# Values estimated by a neural network for possibly hypothetical materials

When a (010)-oriented surface of monoclinic TaLaN3 [No. 14] is calculated with ML-r²SCAN, the ionization potential is 4.1 eV.
When the (100) surface of YZrO3 [Pnma] is calculated with ML-r²SCAN, the ionization potential is 3.3 eV.
When a (001)-oriented surface of monoclinic TaO5As [No. 12] is calculated with ML-r²SCAN, the ionization potential is 8.6 eV.
We ran ML-r2SCAN+rVV10 on a (211)-oriented surface of cubic perovskite PaKO3 and found that its ionization potential is 5.4 eV.
When a (111)-oriented surface of orthorhombic Fe2MnO5 [No. 60] is calculated with ML-r²SCAN, the ionization potential is 6.3 eV.
When a (100)-oriented surface of monoclinic MgNa2Se3 [No. 14] is calculated with ML-r2SCAN+rVV10, the ionization potential is 4.3 eV.
We ran ML-r2SCAN+U on a (010)-oriented surface of monoclinic Cu2VO7P [No. 8] and found that its ionization potential is 7.8 eV.
We ran ML-r2SCAN+D4 on a (01-12)-oriented surface of trigonal MoFeCsO5 [No. 152] and found that its ionization potential is 6.1 eV.
We ran ML-r²SCAN on the (110) surface of C18H12Br2O2 [P21] and found that its ionization potential is 5.6 eV.
We ran ML-r²SCAN on the (110) surface of NaAt [Fm-3m] and found that its ionization potential is 5.7 eV.
When a (0001)-oriented surface of rhombohedral PtCaSe3 [No. 148] is calculated with ML-r²SCAN, the ionization potential is 5.9 eV.
We ran ML-r2SCAN+rVV10 on a (001)-oriented surface of triclinic C9H11IO3 [No. 2] and found that its ionization potential is 5.4 eV.
When the (310) surface of FeTa2O5N [Pna21] is calculated with ML-r²SCAN, the ionization potential is 6.1 eV.
We ran ML-r²SCAN on a (11-20)-oriented surface of trigonal Be3MgGeN4 [No. 156] and found that its ionization potential is 4.9 eV.
When a (110)-oriented surface of tetragonal TlTb2B6NO14 [No. 82] is calculated with ML-r²SCAN (remark: 4f levels left out), the ionization potential is 6.5 eV.
When a (001)-oriented surface of tetragonal Ag2In4Sr5As4S6 [No. 115] is calculated with ML-r²SCAN, the ionization potential is 4.9 eV.
When a (001)-oriented surface of triclinic AlSO2Cl3 [No. 2] is calculated with ML-r²SCAN, the ionization potential is 7.8 eV.
We ran ML-r²SCAN on a (010)-oriented surface of monoclinic GaKGe2N4 [No. 7] and found that its ionization potential is 4.2 eV.
When a (2-1-13)-oriented surface of rhombohedral Mg5BrN3 [No. 148] is calculated with ML-r²SCAN, the ionization potential is 4.1 eV.
We ran ML-r²SCAN on a (110)-oriented surface of cubic Al12Ba8O24TeS [No. 215] and found that its ionization potential is 3.6 eV.
When a (0001)-oriented surface of rhombohedral BiRbO3 [No. 148] is calculated with ML-r²SCAN, the ionization potential is 4.4 eV.
When the (001) surface of BaZnO2 [P4/nmm] is calculated with ML-r²SCAN, the ionization potential is 2.8 eV.
We ran ML-r²SCAN on a (100)-oriented surface of tetragonal Ga2Hg6Se9 [No. 118] and found that its ionization potential is 5.7 eV.
When the (102) surface of NaCa3Pt3F19 [P4/ncc] is calculated with ML-r²SCAN, the ionization potential is 7.6 eV.
We ran ML-r²SCAN on a (010)-oriented surface of orthorhombic UCu2Cs2S4 [No. 55] and found that its ionization potential is 1.7 eV.
We ran ML-r²SCAN on a (010)-oriented surface of orthorhombic GaBe3O4 [No. 31] and found that its ionization potential is 5.1 eV.
We ran ML-r2SCAN+rVV10 on a (0001)-oriented surface of rhombohedral AgSbN2Se6 [No. 148] and found that its ionization potential is 5.5 eV.
When a (11-20)-oriented surface of trigonal YLuO3 [No. 156] is calculated with ML-r²SCAN, the ionization potential is 5.1 eV.
When the (11-20) surface of InGaAs2 [R3m] is calculated with ML-r²SCAN, the ionization potential is 5.1 eV.
We ran ML-r²SCAN on the (310) surface of BaIn2Te4 [I-4] and found that its ionization potential is 5.4 eV.
When a (100)-oriented surface of monoclinic Ga8Cd4MgSe6S7 [No. 12] is calculated with ML-r²SCAN, the ionization potential is 5.5 eV.
When a (11-20)-oriented surface of rhombohedral Al4NiP4Se [No. 160] is calculated with ML-r²SCAN, the ionization potential is 5.4 eV.